1. interface of In0.5625Al0.1875Ga0.25As with InxAl1−xAs (x = 0.5) on a (001) InP substrate: ML-HSE06 with spin–orbit coupling (remark: this method failed a lab check) valence band offset of In0.5625Al0.1875Ga0.25As with respect to In0.5Al0.5As 0.18 eV
2. MgTi3Se6 (space group C2/m), (001) surface plane: ML-r2SCAN+rVV10 vacuum work function 3.77 eV
3. Cd3MnSnO7 (space group P21): ML-HSE06 optical dielectric constant 5.01
4. Hf3Ta6Te8S8 (space group R-3): ML-r2SCAN shear modulus G 22.8 GPa
5. Au3Ge4 (space group C2/m), (201) surface plane: ML-r2SCAN vacuum work function 4.60 eV
6. Y3GaS6 (space group Cmc2_1), silicon substituting for gallium (Si_Ga): ML-r2SCAN with HSE06 band edges (remark: further charges may be stable) (1+/0) charge transition level above the VBM 2.77 eV
7. CeTa7O19 (space group P321): ML-r2SCAN εs 42.3
8. Al3Sc(111) on HfO2(111) (baddeleyite structure): ML-r2SCAN+rVV10 with HSE06 band edges Ec − EF at the interface 1.39 eV
9. TaZn2P3 (space group Cmc2_1), (110) surface plane: ML-r2SCAN+rVV10 ionization potential (IP) 5.44 eV
10. interface of AlxGa1−xSb (x = 0.6875) with InAs on a (110) InAs substrate: ML-HSE06 with spin–orbit coupling (remark: this method failed a lab check) valence band offset of Al0.6875Ga0.3125Sb with respect to InAs 0.39 eV
11. SrLaMg4Au2 (space group I-4m2): ML-r2SCAN B0 45.7 GPa
12. IrGe on ZnTe(001): ML-r2SCAN interface energy per unit area 1.11 J/m²
13. NdTaO4 (space group Pbca), (310) surface plane: ML-r2SCAN (remark: 4f levels left out) ionization potential (IP) 6.67 eV
14. In0.6875Al0.125Ga0.1875P/ZnSe on GaAs(110): ML-HSE06 with spin–orbit coupling (remark: this method failed a lab check) valence band offset of In0.6875Al0.125Ga0.1875P with respect to ZnSe 0.52 eV
15. RbKNaH3 (space group P2_1/m): ML-r2SCAN effective mass (holes) 3.6 mₑ
16. Na2Ti4Nb2Ag2O15 (space group P1): ML-r2SCAN+U (remark: without LO-TO splitting) top zone-centre optical mode 915 cm^-1
17. Zr2Ti4C3S3 (space group C2/c), Zr and C on each other's sites, charge: 0: ML-r2SCAN close anti-site pair energy 8.62 eV
18. Zr0.52Ba0.31La0.17O1.605 glass: ML-r2SCAN with HSE06's shift (remark: a learned potential made the glass; this method failed a lab check) predicted band gap energy by the Tauc method 5.19 eV
19. CeHfN2Te (space group I4mm): ML-r2SCAN effective mass (holes) 0.55 mₑ
20. TiO2 (space group I4_1/amd), tantalum substituting for titanium (Ta_Ti): ML-r2SCAN with HSE06 band edges (remark: further charges may be stable) (1+/0) charge transition level above the VBM 3.64 eV
21. tau-boride Sc2Ni21B6, (111) surface plane: ML-r2SCAN surface energy per unit area 2.25 J/m²
22. SrHo6GeTe8 (space group P4/mmm): ML-r2SCAN B0 52 GPa
23. Si3N4 (space group P31c), silicon vacancy (V_Si): ML-r2SCAN with HSE06 band edges (remark: further charges may be stable) (0/1-) charge transition level above the VBM 1.83 eV
24. Ca2Ga2Ag3Bi3N3 (space group C2): ML-r2SCAN+rVV10 E_form -0.36 eV/atom